ML estimates for real and hypothetical materials (not simulated directly)

Pm-3m BaZrO3(100) on P63mc ZnO(10-10); ML-r2SCAN+rVV10 with HSE06 band edges; valence offset (film less substrate): -0.30 eV